Output of a DFT surrogate for real and hypothetical materials (not simulated directly).

- Pd₂Si/GaN(0001): ML-DFT-r2SCAN γ_int 1.72 J m-2
- orthorhombic GdAgCo₂O₆(210) slab (space group Pmc2₁): ML-DFT-r2SCAN ionisation energy 5.51 eV
- P-3m1 CaMg2N2(0001) on Fm-3m VH2(111), fit 4: ML-r2SCAN+rVV10 (remark: this method failed a lab check) interfacial work of separation 1.06 J m-2
- rhombohedral K₂Sn(NH₂)₆(101̄1) slab (space group R3̄), from the bulk band edges: ML-DFT-HSE06 ionisation energy 5.19 eV